# A fitted model's guesses for known or invented materials (not calculations)

According to an ML model of a calculation of effective masses (r2SCAN on HSE06's structure, without spin-orbit coupling), Y2SSe2 (space group P-3m1) has a mean hole mass of 0.64 mₑ.